Approximate values from a learned model for real and hypothetical materials (not simulated directly):

crystal & space group & system & method & remark & result \\
\hline
amorphous S11Se89 & - & - & ML-r2SCAN+D3 & a learned potential made the glass & formation energy E$_{f}$ 0.08 eV atom⁻¹ \\
Ag2SnTe2S & Cmc21 & neutral S vacancy, S-rich & ML-r2SCAN+rVV10 & - & defect formation enthalpy ΔH$_{f}$ 1.50 eV \\
BGe2 & I4/mmm & neutral Ge vacancy, Ge-rich & ML-r²SCAN & - & defect formation enthalpy ΔH$_{f}$ 1.17 eV \\
Mo$_{2}$As & No. 129 & (1 1 1) surface & ML-r²SCAN & - & E$_{surf}$ 1.48 J/m^2 \\
Mn$_{2}$P$_{5}$O$_{16}$ & No. 13 & - & ML-r2SCAN+U & - & bulk elastic modulus 49.5 GPa \\
Pb2Ta2O7 & Fd-3m & - & ML-HSE & - & ion-clamped dielectric constant 5.77 \\
interface of La$_{0.5}$Bi$_{0.5}$Al$_{0.75}$Sc$_{0.25}$O$_{3}$ with Ba$_{x}$Pb$_{1-x}$TiO$_{3}$ (x = 0.5), pseudomorphic on CaZr$_{0.75}$Ti$_{0.25}$O$_{3}$(001) & - & - & an ML model of a dielectric-dependent hybrid + SOC & this method failed a lab check & conduction band offset ΔE$_{c}$ (positive if lower in the first layer) -1.12 eV \\
Yb(OLi)$_{2}$F & No. 11 & calculated at 300 K & ML-r2SCAN+rVV10 & - & lattice contribution to thermal conductivity in the isotopically pure limit 5.8 W/(m K) \\
Al0.1875Ga0.8125N/In0.0625Al0.375Ga0.5625N on GaN(0001) & - & - & ML-HSE06 + SOC & this method failed a lab check & valence band offset ΔE$_{v}$ (positive if lower in the second layer) 0.04 eV \\
CsYO$_{2}$ & No. 166 & - & ML-r²SCAN & - & static relative permittivity 17.6 \\
InP/In0.9375Ga0.0625As0.6875P0.3125 on InAs(001) & - & - & ML-HSE06 + SOC & this method failed a lab check & conduction band offset ΔE$_{c}$ (positive if lower in the first layer) -0.32 eV \\
Rh$_{2}$Pd$_{6}$Ni & No. 69 & - & ML-r²SCAN & - & E$_{form}$ 0.03 eV atom⁻¹ \\
MgNi$_{6}$Zn$_{5}$ & No. 71 & - & ML-r²SCAN & - & E$_{form}$ -0.23 eV atom⁻¹ \\
Zr$_{3}$Mn$_{2}$Cu & No. 123 & neutral vacancy on the Cu sublattice, μ_Cu at the Cu-rich limit & ML-r²SCAN & - & defect formation enthalpy ΔH$_{f}$ 1.12 eV \\
LaAlO$_{3}$(11$\bar{2}$0) (rhombohedral perovskite type)/TiN(001) interface & - & - & ML-r2SCAN+rVV10 & this method failed a lab check & work of separation (WoS) 1.13 J/m^2 \\
BeB$_{4}$S$_{7}$ & No. 9 & - & ML-r²SCAN & - & ion-clamped dielectric constant (r²SCAN) 6.32 \\